Machine-learning estimates, not calculations

chalcopyrite AgAlTe₂ (103) on half-Heusler YNiSb (110)
functional: ML-predicted r2SCAN+rVV10
work of interfacial separation: 1.29 J/m²

I41/amd Mo2N(101) on P63/mmc Zr3Al3C5(0001)
functional: ML-predicted r2SCAN+rVV10
work of interfacial separation: 3.5 J/m²

Fd-3m PrMg2(100) on Pm-3m NdCd(100)
functional: ML-predicted r2SCAN+rVV10
work of interfacial separation: 1.85 J/m²

cubic K₂SnCl₆ (100) on cubic Ar (100)
functional: ML-predicted r2SCAN+rVV10
work of interfacial separation: 0.07 J/m²

hcp Lu (0001) on cubic YIr₂ (110)
functional: ML-predicted r2SCAN+rVV10
work of interfacial separation: 4.37 J/m²

rutile RuO₂ (100) on cubic ZrRu (100)
functional: ML-predicted r2SCAN+rVV10
work of interfacial separation: 5.31 J/m²

I4/mmm Gd2BiO2(001) on Ibam SiS2(110)
functional: ML-predicted r2SCAN+rVV10
remark: this method failed a lab check: work of separation
work of interfacial separation: 1.19 J/m²

L10 NbIr (101) on orthorhombic PdGe (011)
functional: ML-predicted r2SCAN+rVV10
work of interfacial separation: 2.9 J/m²

P6/mmm ScB2(11-20) on P4/nmm BiOI(001)
functional: ML-predicted r2SCAN+rVV10
remark: this method failed a lab check: work of separation
work of interfacial separation: 0.53 J/m²

P63/mmc Pt2B(10-10) on Pm-3m Ti3AlN(111)
functional: ML-predicted r2SCAN+rVV10
work of interfacial separation: 4.86 J/m²

orthorhombic RuB₂ (001) on hexagonal HfB₂ (101̄1)
functional: ML-predicted r2SCAN+rVV10
work of interfacial separation: 3.76 J/m²

tetragonal MoO₂ (001) on antifluorite Rh₂P (111)
functional: ML-predicted r2SCAN+rVV10
work of interfacial separation: 1.94 J/m²

TaN (112̄0) (P6̄2m) on cubic FeNi₃ (110)
functional: ML-predicted r2SCAN+rVV10
work of interfacial separation: 2.94 J/m²

C49 ZrSi₂ (001) on monoclinic TaSb₂ (101̄)
functional: ML-predicted r2SCAN+rVV10
work of interfacial separation: 1.18 J/m²

trigonal Sb₂Te (0001) on orthorhombic NiSi (111)
functional: ML-predicted r2SCAN+rVV10
work of interfacial separation: 1.46 J/m²

orthorhombic FeAl₃Si₂ (001) on ZrSi2-type HfGe₂ (010)
functional: ML-predicted r2SCAN+rVV10
work of interfacial separation: 2.64 J/m²